| Compound | Space group | Theory | K0 [GPa] |
|---|---|---|---|
| copper germanium sulphide | P31m, no. 157 | ML-r2SCAN+D4 | 80 |